CaO₂(010) surface (Cmcm), from the bulk band edges by ML-DFT (r2SCAN) -> ionization potential (IP) 5.1 eV
CsLiTiO₃ (Cmcm) by ML-r2SCANh (remark: without LO-TO splitting) -> highest phonon wavenumber at q = 0 (without LO–TO splitting) 813 cm^-1
4H-SiC (0001) covered by Dy by ML-DFT (r2SCAN) -> energy per unit interface area 0.7 J/m2
Ba₄Pt₂Al₃ (C2/m) by ML-DFT (r2SCAN) -> predicted energy band gap 0.0 eV